Machine-learning estimates, not calculations

Compound & Functional & Remark & Work of separation [J/m²] \\
\hline
Cd(0001) on B-ended MoB2(0001) (rhombohedral MoB2 structure) & ML-r²SCAN+rVV10 & this method has passed no lab check, and failed one on pairs that react & 1.44 \\
Pm-3m RuAl(110) on C2/m MnPS3(001) & ML-r²SCAN+rVV10 & this method failed a lab check: work of separation & 1.33 \\
O-terminated PtCoO2(0001) with a Pt3Sn(111) overlayer & ML-r²SCAN+rVV10 & this method has passed no lab check, and failed one on pairs that react & 2.72 \\
I-42d ZnSiAs2(110)/R-3m RbTbSe2(10-11) & ML-r²SCAN+rVV10 & - & 0.33 \\
Pnma IrGe(001)/Fm-3m PbS(111) & ML-r²SCAN+rVV10 & this method failed a lab check: work of separation & 0.86 \\
P63/m Ti3Se4(10-10) on I4/m Nb5Te4(100) & ML-r²SCAN+rVV10 & - & 1.23 \\
P63/mmc C(0001)/C2/c Nb2O5(001) & ML-r²SCAN+rVV10 & this method failed a lab check: work of separation & 0.25 \\
P6/mmm SrPd5(0001)/Fd-3m SrPd2(111) & ML-r²SCAN+rVV10 & - & 2.85 \\
Fm-3m DyH2(111) on R-3m KLaO2(0001) & ML-r²SCAN+rVV10 & this method failed a lab check: work of separation & 0.15 \\
P42/mnm IrO2(100) on P42/ncm AuI(001) & ML-r²SCAN+rVV10 & this method failed a lab check: work of separation & 0.45 \\
Ga(010) on Ti-ended CaTiO3(010) (orthorhombic perovskite structure) & ML-r²SCAN+rVV10 & this method failed a lab check: a work of adhesion's change between two substrates & 0.89 \\
P63/mmc Ti2AlC(0001) on R-3m NaHF2(01-12) & ML-r²SCAN+rVV10 & this method failed a lab check: work of separation & 1.39 \\
Fm-3m Rh(111) on Fm-3m Al(100) & ML-r²SCAN+rVV10 & - & 5.12 \\
P63/mmc Ru2B3(10-12)/P-3m1 Sc2C(10-10) & ML-r²SCAN+rVV10 & - & 3.74 \\
Pmmn RuB2(110)/Pm-3m HfRu(111) & ML-r²SCAN+rVV10 & - & 4.46 \\
Pm-3m NdCd(111)/P6/mmm HfB2(0001) & ML-r²SCAN+rVV10 & - & 4.11 \\
I4/m Ba2CaWO6(110)/Im-3 IrP3(100) & ML-r²SCAN+rVV10 & - & 1.38 \\
P4/mmm MnPt(001) on I-42m Cu2CdSnS4(001) & ML-r²SCAN+rVV10 & this method failed a lab check: work of separation & 2.3 \\
P-31m Ta2N(10-10) on R-3m KLuS2(10-14) & ML-r²SCAN+rVV10 & this method failed a lab check: work of separation & 1.23 \\
P6/mmm ScB2(0001)/I41/a CaWO4(001) & ML-r²SCAN+rVV10 & this method failed a lab check: work of separation & 1.97 \\
P63/mmc Ta2GaC(0001) on R-3m B6As(01-12) & ML-r²SCAN+rVV10 & this method failed a lab check: work of separation & 4.51 \\
P63mc AlN(10-10) on Pnma SrCaGe(101) & ML-r²SCAN+rVV10 & - & 1.87 \\
Pm-3n Mo3Ge(111)/R-3m KDyS2(0001) & ML-r²SCAN+rVV10 & this method failed a lab check: work of separation & 0.48 \\
P63/mmc Ti3SiC2(0001) on Fm-3m Rb2O(111) & ML-r²SCAN+rVV10 & this method failed a lab check: work of separation & 0.65 \\